1. LiSnB6 (lithium tin boride) in Cmce: ML-r2SCAN incompressibility 141 GPa
2. CuSbS3 in R-3, niobium at the antimony position: ML-r2SCAN+rVV10 with HSE06 band edges (remark: further charges may be stable) acceptor ionization energy (0/-) 0.85 eV
3. (NH4)2Y2(GeO3)(Ge2O4)3·2H2O in P-1: ML-r2SCAN+rVV10 electron band mass 1.05 m0
4. crystalline NbRu/a-Al2O3, with 4.5 interfacial O atoms per nm²: ML-r2SCAN (remark: a learned potential made the glass) unrelaxed interfacial separation energy per unit area 2.46 J m-2
5. Sr3ZnTa2O9 in P-3m1, (10-11) surface: ML-r2SCAN specific surface energy 1.18 J m-2
6. InP(110) covered by BaO(100): ML-r2SCAN+rVV10 (remark: this method failed a lab check) ideal work of separation (W_sep) 0.60 J m-2
7. La6Zn15Pd10Au5 intermetallic in I4/mmm: ML-r2SCAN bulk resistivity at room temperature 47 μΩ·cm
8. MgZnHgF6 (magnesium zinc mercury fluoride) in P-31c, at 300 K: ML-r2SCAN+U lattice thermal conductivity without isotope scattering 2.62 W/m·K
9. Ti3Ru/a-HfSiO4: ML-r2SCAN (remark: a learned potential made the glass) unrelaxed interfacial separation energy per unit area 2.87 J m-2
10. NbC(100)/1L-HfSe2 contact: ML-r2SCAN+rVV10 with HSE06 band edges (remark: this method failed a lab check) Schottky barrier to the conduction band 0.19 eV
11. Pmc21 AlGaN2(010) [wurtzite (10-10)] on P63/mmc WSe2(0001), fit 2: ML-r2SCAN+rVV10 (remark: this method failed a lab check) ideal work of separation (W_sep) 0.44 J m-2
12. Ba6AuIn7O16 (barium gold indium oxide) in I-42d, Ba–Au exchange defect, charge: 0: ML-r2SCAN formation energy of a pair of neighbouring anti-site defects 1.72 eV
13. CaFe2SnO6 (calcium iron tin oxide) in R3, (11-23) slab: ML-r2SCAN+rVV10 valence band maximum below the vacuum level 5.44 eV
14. K2CoBr4 (potassium cobalt bromide) in Pnma: ML-r2SCAN+rVV10 shear elastic modulus 6.2 GPa
15. SnAu3 in I4/mmm, (112) surface: ML-r2SCAN energy of adsorption of OH (r²SCAN meta-GGA) 0.43 eV
16. Fe3PtBa8 intermetallic in P2/m: ML-r2SCAN incompressibility 12.4 GPa
17. Ti6RuSe5 (titanium ruthenium selenide) in C2/m: ML-HSE06 ΔH_f -1.15 eV per atom
18. MgZn2SiAg4Se7 in C2/m, (11-3) slab: ML-r2SCAN specific surface energy 0.32 J m-2
19. hexagonal YSi2(10-11) contact to Sb2TeSe2(0001): ML-r2SCAN+rVV10 with HSE06 band edges (remark: this method failed a lab check) Schottky barrier to the conduction band -0.29 eV
20. YRhO3 (yttrium rhodium oxide) in C2/c: ML-r2SCAN estimated energy gap 1.19 eV
21. InSc/a-SiO2: ML-r2SCAN (remark: a learned potential made the glass; this method failed a lab check) gate electrode EWF 3.67 eV
22. Mn3Zr2Pd intermetallic in P4/mmm: ML-r2SCAN estimated energy gap 0.00 eV
23. ScInTe3 (scandium indium telluride) in Cmc21, cobalt at the scandium position, in the growth that favours it most: ML-r2SCAN+rVV10 with HSE06 band edges (remark: further charges may be stable) defect formation energy E^f for a mid-gap Fermi level 0.89 eV
24. crystalline TaZrN2/a-HfO2: ML-r2SCAN (remark: a learned potential made the glass; this method failed a lab check) gate electrode EWF 4.29 eV
25. LiScTe2 in I41/amd: ML-r2SCAN+rVV10 estimated energy gap 0.61 eV
26. NbFeSb(110) covered by CuInS2(110): ML-r2SCAN+rVV10 (remark: this method failed a lab check) ideal work of separation (W_sep) 2.02 J m-2
27. ZrMo2O6 in P-31m, (10-10) surface: ML-RPBE ΔE_O (RPBE) -0.41 eV
28. C15H15N3O5Zn in P-1, (01-3) surface: ML-r2SCAN valence band maximum below the vacuum level 5.95 eV
29. Co2GaF7 in C2221, (501) surface: ML-r2SCAN+U valence band maximum below the vacuum level 7.29 eV
30. La2SiO5(100) covered by MgCl2(0001): ML-r2SCAN+rVV10 (remark: this method failed a lab check) ideal work of separation (W_sep) 0.27 J m-2
31. monolayer BiOI on Td-WTe2: ML-r2SCAN+rVV10 unrelaxed separation energy per unit area 0.21 J m-2
32. C6H4INO3 in C2/c: ML-r2SCAN+rVV10 hole mass 4.6 m0